crystal	symmetry	case	method	remark	result
interface of β-Al0.75In0.5Ga0.75O3 with β-Al1.5In0.5O3, pseudomorphic on β-AlGaO3(010)	-	-	an ML model of a dielectric-dependent hybrid + spin-orbit coupling	this method failed a lab check	barrier height for electrons going from β-Al0.75In0.5Ga0.75O3 to β-Al1.5In0.5O3 0.93 eV
cubic ErHg2In	No. 225	(111) surface plane	ML-LDA	-	surface formation energy 0.92 J m⁻²